# Machine-learning estimates for possibly hypothetical materials (not simulated directly)

With ML-r²SCAN, we obtain for monoclinic Au<sub>2</sub>Pt<sub>6</sub>IrNiGa<sub>2</sub> [Pm, monoclinic] an energy width ΔE of the hyperbolic window of 0.000 eV.
With ML-r²SCAN, we obtain for orthorhombic ordered Mg<sub>1.5</sub>Zn<sub>0.5</sub>Ga [Ibam, orthorhombic] an energy width ΔE of the hyperbolic window of 0.000 eV.
With ML-r²SCAN, we obtain for orthorhombic In<sub>2</sub>Au<sub>3</sub>Sb [Immm, orthorhombic] an energy width ΔE of the hyperbolic window of 0.000 eV.
With ML-r²SCAN, we obtain for orthorhombic AuIrAgO<sub>4</sub> [Imma, orthorhombic] an energy width ΔE of the hyperbolic window of 0.000 eV.
Calculations on tetragonal Zn<sub>8</sub>Au<sub>6</sub>Cu [P4mm, tetragonal] with ML-r²SCAN yield an energy width ΔE of the hyperbolic window of 0.000 eV.
Calculations on tetragonal ZnRhNi<sub>2</sub> [P4/mmm, tetragonal] with ML-r²SCAN yield an energy width ΔE of the hyperbolic window of 0.000 eV.
With ML-r²SCAN, we obtain for orthorhombic Al<sub>2</sub>Au<sub>2</sub>Ba<sub>3</sub> [Immm, orthorhombic] an energy width ΔE of the hyperbolic window of 0.000 eV.
With ML-r²SCAN, we obtain for hexagonal Sc<sub>5</sub>Ge<sub>3</sub>N [P6<sub>3</sub>/mcm, hexagonal] an energy width ΔE of the hyperbolic window of 0.000 eV.
Calculations on tetragonal Al<sub>3</sub>La<sub>5</sub> [I4/mcm, tetragonal] with ML-r²SCAN yield an energy width ΔE of the hyperbolic window of 0.000 eV.
With ML-r²SCAN, we obtain for trigonal Cd<sub>3</sub>Ni<sub>2</sub> [P-3m1, trigonal] an energy width ΔE of the hyperbolic window of 0.000 eV.
With ML-r²SCAN, we obtain for rhombohedral Al<sub>7</sub>Ga<sub>12</sub>Mg [R-3, rhombohedral] an energy width ΔE of the hyperbolic window of 0.000 eV.
Calculations on tetragonal SnPd<sub>2</sub>SrAs [P4/nmm, tetragonal] with ML-r²SCAN yield an energy width ΔE of the hyperbolic window of 0.000 eV.
With ML-r²SCAN, we obtain for hexagonal SrBPt [P-62m, hexagonal] an energy width ΔE of the hyperbolic window of 0.017 eV.
Calculations on SrMn5P3 [Cmcm] with ML-r²SCAN yield an energy width ΔE of the hyperbolic window of 0.000 eV.
With ML-r²SCAN, we obtain for hexagonal Mg<sub>6</sub>Y<sub>2</sub>La [P6/mmm, hexagonal] an energy width ΔE of the hyperbolic window of 0.000 eV.
Calculations on SiCu2AgAu4 [P2/m] with ML-r²SCAN yield an energy width ΔE of the hyperbolic window of 0.000 eV.
Calculations on CrMo6S8 [R-3] with ML-r²SCAN yield an energy width ΔE of the hyperbolic window of 0.000 eV.
With ML-r²SCAN, we obtain for trigonal Ru<sub>6</sub>Ir<sub>5</sub>CoGa<sub>6</sub>Ti<sub>4</sub> [P-3m1, trigonal] an energy width ΔE of the hyperbolic window of 0.000 eV.
With ML-r2SCAN+rVV10, we obtain for RhIn6Sn2 [I422] an energy width ΔE of the hyperbolic window of 0.000 eV.
Calculations on Ta9Fe6Ni3Pd3Au4 [P-4m2] with ML-r²SCAN yield an energy width ΔE of the hyperbolic window of 0.000 eV.
Calculations on hexagonal RhSc<sub>2</sub>Si<sub>3</sub> [P6<sub>3</sub>/mmc, hexagonal] with ML-r²SCAN yield an energy width ΔE of the hyperbolic window of 0.000 eV.
With ML-r²SCAN, we obtain for hexagonal Au<sub>2</sub>Ni<sub>3</sub>Ba [P6/mmm, hexagonal] an energy width ΔE of the hyperbolic window of 0.000 eV.
Calculations on hexagonal Hf<sub>2</sub>OsC [P6<sub>3</sub>/mmc, hexagonal] with ML-r²SCAN yield an energy width ΔE of the hyperbolic window of 0.000 eV.
With ML-r²SCAN, we obtain for trigonal Ga<sub>3</sub>Rh<sub>2</sub>Pt [P-3m1, trigonal] an energy width ΔE of the hyperbolic window of 0.000 eV.
With ML-r²SCAN, we obtain for tetragonal GaZn<sub>9</sub>Ag<sub>2</sub> [P4/mmm, tetragonal] an energy width ΔE of the hyperbolic window of 0.000 eV.
With ML-r²SCAN, we obtain for orthorhombic GaAg<sub>5</sub>La<sub>6</sub> [Immm, orthorhombic] an energy width ΔE of the hyperbolic window of 0.000 eV.
With ML-r2SCAN+rVV10, we obtain for rhombohedral La<sub>8</sub>As<sub>4</sub>PS<sub>3</sub> [R-3m, rhombohedral] an energy width ΔE of the hyperbolic window of 0.000 eV.
Calculations on orthorhombic Al<sub>4</sub>Ag<sub>5</sub>La<sub>2</sub>Ge [Amm2, orthorhombic] with ML-r²SCAN yield an energy width ΔE of the hyperbolic window of 0.000 eV.
Calculations on tetragonal ZnCoCr [I4mm, tetragonal] with ML-r²SCAN yield an energy width ΔE of the hyperbolic window of 0.000 eV.
Calculations on GaWSc6 [Pmm2] with ML-r²SCAN yield an energy width ΔE of the hyperbolic window of 0.000 eV.
Calculations on tetragonal OsPdNa<sub>2</sub>O<sub>6</sub> [I4/m, tetragonal] with ML-r2SCAN+U yield an energy width ΔE of the hyperbolic window of 0.000 eV.
With ML-r²SCAN, we obtain for La2Zn15Cu16Ni2Pt2 [C2/c] an energy width ΔE of the hyperbolic window of 0.000 eV.